# Properties predicted by machine learning for materials that may not exist (not simulated directly)

ML-r²SCAN run on amorphous magnesium silicon tantalum titanium oxide (Si/(Mg+Si+Ta+Ti) = 0.38, Ta/(Mg+Si+Ta+Ti) = 0.15, Ti/(Mg+Si+Ta+Ti) = 0.07) (remark: a learned potential made the glass) finished: estimated gap with tail states = 3.50 eV
an ML model of a dielectric-dependent hybrid + SOC run on CaZrO₃/KTaO₃ heterostructure, strained to SrTiO₃ (001) (remark: this method failed a lab check) finished: electron barrier from the first layer into the second = -2.28 eV
ML-r²SCAN+rVV10 run on Ge₄Si₉P₁₀Te₃ (Pnma) finished: bulk modulus = 32.2 GPa
ML-GGA-PBEsol run on W3P (P42/n) finished: phonon-limited resistivity at 300 K = 126 μΩ cm
ML-r²SCAN+rVV10 run on SnLa₂Cl₂ (R-3m) finished: energy of formation = -1.91 eV/atom
ML-r²SCAN run on amorphous SiO₂/HfO₂ interface modified by an oxide layer of 75 at.% Th and 25 at.% Ta on a cation basis (remark: a learned potential made the glass; this method failed a lab check; the HfO2 is largely crystalline) finished: threshold shift = -0.331 V
ML-r²SCAN+rVV10 with HSE06 band edges run on BiInSe₃ (C2/m), point defect Se_{In} (remark: further charges may be stable) finished: transition level above valence band (0/-1) = 0.63 eV
an ML model of the study of a defect (r²SCAN, against HSE06's band edges) run on PtLi₂O₂ (Immm), point defect F_{O} (remark: further charges may be stable) finished: defect's formation energy in mid-gap, under the growth that favours it = 2.56 eV
ML-r²SCAN+rVV10 run on Ca2ZnBiAs (P21/m) (remark: without LO-TO splitting) finished: top optical phonon = 281 cm-1
ML-r²SCAN+rVV10 run on Bi₃Sb₅Se₄S₁₀ (P-1) (remark: without LO-TO splitting) finished: top optical phonon = 328 cm-1
ML-r²SCAN+rVV10 run on amorphous hafnium zirconium aluminum oxide (Zr/(Hf+Zr+Al) = 0.34, Al/(Hf+Zr+Al) = 0.13) (remark: a learned potential made the glass) finished: Young's modulus = 147 GPa
ML-r²SCAN run on Y2ScSi4Ni3Pd3 (P-4m2) finished: energy of formation = -0.85 eV/atom